# Neural-network predictions for materials that may not exist

[ML-r2SCAN meta-GGA] Ca8Al2Rh intermetallic (C2/m): bulk elastic modulus = 28.2 GPa
[ML-r²SCAN+U] Mn2PuO6 (manganese plutonium oxide) (Pnnm): bulk elastic modulus = 147 GPa